compound; space group; theory; absorptance averaged over the solar spectrum in the opaque limit [%]
NbPtCuZn; F4̄3m; ML-DFT-r2SCAN; 43.1
Nb₄GaC₂Sb; P6̄m2; ML-DFT-r2SCAN; 42.6
Ba2Ag3GaSb4; P-4m2; ML-DFT-r2SCAN; 48.0
ordered Sr₂Si₄.₅Ge₁.₅Pd; P3̄m1; ML-DFT-r2SCAN; 51.7